Surrogate-model predictions

1. 4H-SiC (P63mc), As_C-Li_i complex: ML-predicted HSE E_b for As_C^• + Li_i′ -> (As_C–Li_i)^× (positive if bound) 0.96 eV
2. polar orthorhombic HfO2 (Pca21), As_i migration, singly positive: surrogate r²SCAN migration barrier 1.35 eV